crystal & method & interface energy [J/m²] \\
\hline
interface between CrB and Si(111) & ML-r2SCAN meta-GGA & 1.65 \\
interface between FeB4 and Ge(111) & ML-r2SCAN meta-GGA & 1.52 \\
interface between ZrGa2 and 4H-SiC(0001) & ML-r2SCAN meta-GGA & 1.90 \\
interface between YRh5 and β-Ga2O3(001) & ML-r2SCAN meta-GGA & -0.09 \\